Rough figures, taken from calculations and perturbed at random.

For the pair binding energy for Mg_Al⁻ + V_La³⁻ ⇌ (Mg_Al-V_La)⁴⁻ (> 0 is attractive) for the Mg-vacancy pair (MgAl–VLa) in rhombohedral AlLaO₃, the approximate PBE0 value is about -0.42 eV.
For the (2+/+) CTL above the VBM for the S-vacancy pair (SN–VN) in alpha-GaN, the approximate HSE value is about 2.47 eV.
Within the approximate r²SCAN+rVV10 with HSE06 band edges approximation, the Schottky barrier Φn for Ga (001) on Cu₂MgSiS₄ (110) (remark: this method failed a lab check: a barrier's change between two metals on one substrate) takes the value 1.9 eV.
For crystalline HfTaN2 on amorphous ZrO2 with 7 O/nm² between them (remark: a learned potential made the glass; doubtful), approximate r²SCAN with HSE06 band edges gives the Schottky barrier Φp as 3.52 eV.
Approximate r²SCAN+rVV10 with HSE06 band edges predicts the CBO (Al₂O₃ relative to BaSrTi₂O₆) for monoclinic Al₂O₃ (100)/BaSrTi₂O₆ (110) [perovskite (100)] to be 3.11 eV.
Next is AlGaN₂ (101̄0) with a Gd overlayer (remark: this method failed its lab check; 4f levels left out), where approximate r²SCAN with HSE06 band edges puts the Schottky barrier Φp at 3.46 eV.
The approximate r²SCAN migration barrier within the (0 0 1) plane for interstitial B diffusion in GaN (P6₃mc, No. 186, wurtzite, +1 charge state) is about 1.2 eV.
In this work, the Schottky barrier Φn for CaAg (010) on AlF₃ (0001) (remark: this method failed a lab check: a barrier's change between two metals on one substrate) at the approximate r²SCAN+rVV10 with HSE06 band edges level is 2.5 eV.
Entry for the Ca-N pair (CaAl–NO) in alpha-Al₂O₃ (remark: Ca_Al–N_O(+5) may not be converged; Ca_Al–N_O(+4) can rearrange into a lower defect; Ca_Al–N_O(+4) may not be converged; the host may rearrange around Ca_Al–N_O(+4)): approximate HSE (5+/4+) CTL below the CBM = about 8.00 eV.
Property: VBO (Si₀.₅₉₃₇₅Ge₀.₄₀₆₂₅ relative to Ge); system: a SiGe (40.625% Ge)/Ge heterostructure, coherently strained to (001)-oriented Ge; approximate HSE06 with spin–orbit coupling value: about -0.52 eV.
For interstitial Co diffusion in GeO₂ (P3₁21, No. 152, α-quartz, +2 charge state, unpaired electrons: 3), the upper bound to the energy barrier for migration in three dimensions at the approximate r²SCAN level of theory is 1.74 eV.
With exchange and correlation described by approximate dielectric-dependent hybrid with spin–orbit coupling, the VBO (Ba₀.₅Sr₀.₅ZrO₃ relative to Ba₀.₅Sr₀.₅HfO₃) for a Ba₀.₅Sr₀.₅ZrO₃/Ba₀.₅Sr₀.₅HfO₃ heterostructure, coherently strained to (001)-oriented BaSnO₃ is 0.0 eV.
